Estimates for ideal, clean interfaces

| Crystal | Method | Remark | W_sep [J/m2] |
|---|---|---|---|
| Fm-3m Co(110) on Fm-3m K2O(110) | surrogate r2SCAN+rVV10 | this method failed a lab check: work of separation | 1.49 |
| P-62m TaN(10-11) on Cmcm NaAlF4(010) | surrogate r2SCAN+rVV10 | this method failed a lab check: work of separation | 0.41 |
| P-3m1 Sb2Te(0001) on Cmcm HfSi2(001) | surrogate r2SCAN+rVV10 | - | 0.79 |
| Pm-3n trivanadium silicide (100) deposited on Pm-3m cobalt aluminide (100) | surrogate r2SCAN+rVV10 | - | 5.84 |
| P63/mmc zinc(0001) deposited on C2/m aluminum niobate (20-1) | surrogate r2SCAN+rVV10 | this method failed a lab check: work of separation | 0.33 |
| I4/mcm Mo2B(101) on Fm-3m CaTe(100) | surrogate r2SCAN+rVV10 | this method failed a lab check: work of separation | 1.41 |
| Fd-3m yttrium dititanate (110) deposited on Pm-3m cesium chloride (110) | surrogate r2SCAN+rVV10 | - | 0.49 |
| Pm-3m Cu3Au(110) deposited on P4/mmm iron platinum (101) | surrogate r2SCAN+rVV10 | - | 2.89 |
| I4/mmm bismuth oxyselenide (103) deposited on Fm-3m lead sulfide (110) | surrogate r2SCAN+rVV10 | - | 0.61 |
| zirconium(0001) coating on lanthanum gallate (100) | surrogate r2SCAN+rVV10 | this method failed a lab check: a work of adhesion's change between two substrates | 3.22 |
| I4/mcm Ta2Ni(101) deposited on Cmcm scandium monosilicide (001) | surrogate r2SCAN+rVV10 | - | 3.58 |
| P4/mmm NbRu(110) deposited on P63/mmc holmium(10-10) | surrogate r2SCAN+rVV10 | - | 3.56 |
| R32 nickel subsulfide (21-31) deposited on Pm-3m YbHg(111) | surrogate r2SCAN+rVV10 | - | 2.17 |
| Pm-3m Ni3Si(111) on Pm-3m LaPd3(100) | surrogate r2SCAN+rVV10 | - | 3.46 |
| Fd-3m YPt2(100) deposited on I-42d zinc germanium phosphide (100) | surrogate r2SCAN+rVV10 | this method failed a lab check: work of separation | 2.84 |
| P6/mmm NdGa2(10-12) deposited on Pm-3m MgAg(111) | surrogate r2SCAN+rVV10 | - | 2.07 |